Surrogate-model predictions (not simulated directly)

With ML-HSE06+SOC, we obtain for ZnS0.25Se0.75/Ge on In0.125Al0.25Ga0.625As(110) an estimated first layer's gap of 2.20 eV.
With ML-r2SCAN with HSE06 band edges, we obtain for hydrogen replacing sulfur (H_S) in Mg2Zn3SeS4 [I-4m2, tetragonal] (in the growth environment that most promotes this defect) (remark: further charges may be stable) a formation energy with Fermi level at valence band top (charge 0) of 2.65 eV.
With ML-r2SCAN with HSE06's shift, we obtain for amorphous P60H20N12Si8 at 1.718 g/cm³ (remark: a learned potential made the glass; this method failed a lab check) a refractive index at 633 nm of 2.598.
With ML-r2SCAN and r2SCAN+rVV10, we obtain for In4Se3Te [P63mc] a reflectance below the gap of 0.218.
With ML-revTPSS, we obtain for TeNi2Al [Fm-3m] a states at Fermi level of 0.529 per eV per atom.
With ML-r2SCAN, we obtain for LaYScAlO6 [Pc, monoclinic] a distance to the next conduction band of 0.02 eV.
Calculations on MnPdAu2 intermetallic [P4/mmm, tetragonal] with ML-r2SCAN yield a width of hyperbolic range of 0.000 eV.
Calculations on Pm-3m PrCd(100) on I4mm Pb2ZrTiO6(110) [perovskite (100)] with ML-r2SCAN+rVV10 with HSE06 band edges (remark: this method failed a lab check; 4f levels left out) yield a hole barrier of 3.23 eV.
Calculations on calcium zinc molybdenum oxide (Ca2ZnMoO6) [Fm-3m, cubic] with ML-r2SCAN yield an elastic constant (C44) of 61.1 GPa.
With ML-r2SCAN and HSE06, we obtain for barium bismuth oxide (Ba2Bi2O5) [P-3, trigonal] an electronic polarisability of 21.8 Å³ per formula unit.
With ML-r2SCAN+rVV10, we obtain for SnO2(110) with a SnO2(100) overlayer a shortest distance across of 2.04 Å.
With ML-r2SCAN, we obtain for PaMn3VTe3Se8 [Cm, monoclinic] a Debye temperature of 179 K.